Approximate values from a learned model for possibly hypothetical materials.

Ra2YNbO6 (Fm-3m) | ML-r2SCAN+D4 (remark: without LO-TO splitting) | highest zone-center phonon frequency 783 cm⁻¹
P-3m1 Ni2In3(10-10) on P42/mnm MgSb2O6(001), fit 2 | ML-r2SCAN+rVV10 with HSE06 band edges (remark: this method failed a lab check) | electron barrier 0.60 eV
rokühnite (FeCl2·2H2O) | ML-r2SCAN+U (remark: without LO-TO splitting) | highest zone-center phonon frequency 3564 cm⁻¹
Sr3SnO5 (I4/mcm) | ML-HSE06 | electronic permittivity 3.42